Output of a DFT surrogate (not calculations).

[ML-r2SCAN+rVV10 with HSE06 band edges] C9H7AgN2 in P21, #4, O_N defect (remark: further charges may be stable): (-/0) charge transition level above the VBM = 3.52 eV
[ML-HSE] ordered Ge0.75Si0.25O2 in P3221, #154, Sb_Ge defect (remark: further charges may be stable): (-/0) charge transition level above the VBM = 3.98 eV
[ML-DD-RSH-CAM] Ba3CaSi2 in Ibam, Li on Ca's site (remark: further charges may be stable): (-/0) charge transition level above the VBM = 0.00 eV
[ML-r2SCAN with HSE06 band edges] Ni2Ti3O8 in C2/m, #12, Al_Ti defect (remark: further charges may be stable): (-/0) charge transition level above the VBM = 0.78 eV